crystal & space group & system & theory & remark & result \\
\hline
gallium aluminum phosphide GaAl$_{4}$P$_{5}$ & Imm2 & Sc-on-Al substitution & ML-r2SCAN with HSE06 band edges & further charges may be stable & (+/0) CTL below the CBM 2.43 eV \\
lithium beryllium tin sulfide Li$_{2}$BeSnS$_{4}$ & I$\bar{4}$2m & - & ML-r2SCAN+rVV10 & - & vibrational Helmholtz free energy at 200 K 39.2 meV atom⁻¹ \\
La$_{4}$CO$_{3}$ & P2/c & - & ML-r2SCAN & - & A$_{U}$ 0.125 \\
CdZnGeSe$_{2}$S$_{2}$ & Fdd2 & - & ML-r2SCAN+rVV10 & - & magnetic moment per atom 0.000 μ_B/atom \\
ammonium hexachloropalladate ((NH$_{4}$)$_{2}$PdCl$_{6}$) & P2$_{1}$/c & - & ML-r2SCAN+rVV10 shifted to the HSE06 gap & - & direct optical absorption onset E$_{onset}$ at 1 μm⁻¹ 2.53 eV \\
Sc$_{2}$Bi$_{2}$SbTe$_{6}$RhSe$_{3}$ & Pm & - & ML-r2SCAN+rVV10 shifted to the HSE06 gap & - & static refractive index n(0) 4.02 \\
Ti3Zn8Pd4Pt & P4/mmm & - & ML-r2SCAN & - & total DOS at the Fermi energy calculated with SOC 0.406 per eV per atom \\
V$_{3}$Fe$_{5}$Au$_{2}$ intermetallic & Cmmm & - & ML-r2SCAN & - & absolute DOS spin polarization at E$_{F}$ 18.2 % \\